| Formula | Symmetry | Functional | Remark | Minimum lattice thermal conductivity [W/(m K)] |
|---|---|---|---|---|
| orthorhombic Ca$_3$Ir$_8$B$_6$ | #69 | ML-r²SCAN | probably metallic, and in good metals electrons carry most of the heat | 1.14 |